Properties predicted by machine learning (not calculations)

formula; space group; method; result
Ag3TeF2; Immm; ML-DFT (r2SCAN); interband imaginary permittivity ε″ at 0.75 eV 3.05
Au3Ca2Si; P4/mmm; ML-DFT (r2SCAN); N(E_F) 0.391 per eV per atom